# Properties predicted by machine learning for known or invented materials (not simulated directly)

When the MgEr/ZnO (0001) metal-semiconductor junction is calculated with ML-r2SCAN, the interface energy is -7.1 J/m².
We ran ML-r2SCAN on the Tm/AlP (001) metal-semiconductor junction and found that its interface energy is -1.8 J/m².
When the Zr/O-terminated diamond (100) metal-semiconductor junction is calculated with ML-r2SCAN, the interface energy is -6.5 J/m².
When the La₄Rh₃/CdS (0001) metal-semiconductor junction is calculated with ML-r2SCAN, the interface energy is -2.2 J/m².
We ran ML-r2SCAN on Ag3In on 6H-SiC(0001) and found that its interface energy is 1.8 J/m².
When the Fe₃Si/ZnTe (110) metal-semiconductor junction is calculated with ML-r2SCAN, the interface energy is 2.2 J/m².
We ran ML-r2SCAN on the Mo₂C/GaN (000-1) metal-semiconductor junction and found that its interface energy is 1.0 J/m².
We ran ML-r2SCAN on RuGa on InGaAs2(001) and found that its interface energy is 0.8 J/m².
When the LaIr₂/AlAs (001) metal-semiconductor junction is calculated with ML-r2SCAN, the interface energy is 0.3 J/m².
When the PtPb₄/InAs (100) metal-semiconductor junction is calculated with ML-r2SCAN, the interface energy is 0.6 J/m².
When HfGe on N-terminated diamond(111) is calculated with ML-r2SCAN, the interface energy is 3.8 J/m².
When the Zr₃In/diamond (111) metal-semiconductor junction is calculated with ML-r2SCAN, the interface energy is 2.2 J/m².